Wherever a method is named below, the value is a machine-learned estimate of what it would give, not a calculation or measurement. Some random noise has been added.

The estimated r2SCAN interface segregation energy (lowest-energy interface site minus semiconductor bulk site) for Sb on a host lattice site at the interface between C49-TiSi2 (C49) and Ge(001) (remark: an idealized interface) is -1.43 eV.
System: one Mn atom in an interstitial position at the buried interface of amorphous Tm0.9Zn0.1O1.45-covered Ge(001) (remark: an idealized interface; a learned potential made the glass); functional: estimated r2SCAN; segregation energy: -4.3 eV.
For a single S interstitial at the interface that Si(110) forms with CuTe (remark: an idealized interface), we find the estimated r2SCAN bulk-to-interface transfer energy (dopant energy at the best interface site minus that in the semiconductor) to be -2.79 eV.
Using estimated r2SCAN, we find that the segregation energy (negative when the best interface site is more stable than a site inside the semiconductor) for IrGe on Si(111) with Ga substituting for Si at the interface (remark: an idealized interface) is about -0.23 eV.
Result for a single Ni interstitial at the boundary between SiGe(001) and a film of amorphous Dy0.9Si0.1O1.55 (remark: an idealized interface; a learned potential made the glass), estimated r2SCAN level, dopant segregation energy: about -0.7 eV.
Q: What is the estimated r2SCAN bulk-to-interface transfer energy (dopant energy at the best interface site minus that in the semiconductor) for an extra Au atom between lattice sites at an interface site in the La3In (relaxed from COD 1538828)/Si(001) stack (remark: an idealized interface)? A: about -3.4 eV.
Entry for interstitial N at the boundary between Ge(001) and a film of CaGe (remark: an idealized interface): estimated r2SCAN minimum segregation energy (interface minus semiconductor interior, at the most favourable site) = -3.52 eV.
System: an extra Sc atom between lattice sites at the junction of Ti2AlC and Ge(001) (remark: an idealized interface); functional: estimated r2SCAN; best-site segregation energy (interface minus semiconductor interior): about -1.6 eV.
Using estimated r2SCAN, we find that the segregation energy (best interface site versus semiconductor bulk, negative values favour pile-up) for W at an interstitial site in the interfacial region of PdSi/Ge(001) (remark: an idealized interface) is -2.4 eV.
Estimated r2SCAN predicts the dopant segregation energy (positive if the dopant prefers the semiconductor interior to every interface site) for substitutional Be on the Ge site at an interface site in the TiCu2Al/Ge(111) stack (remark: an idealized interface) to be about -1.1 eV.
